These calculated values have been blurred a little, so none is exact

monoclinic HfO2 in P21/c, Si on Hf's site next to a vacancy of O by approximate hybrid DFT (HSE06) → charge-state transition level (+2/0) referenced to the VBM 4.12 eV